Estimates for ideal, clean interfaces

Within estimated r²SCAN+rVV10, an AgMg(110) coating on rock salt-type TaN(001) (remark: this method has passed no lab check, and failed one on pairs that react) is found to have a work of separation of 1.56 J/m². Within estimated r²SCAN+rVV10, a BAs(110)/CaZrO3(100) stack is found to have a work of separation of 1.24 J/m².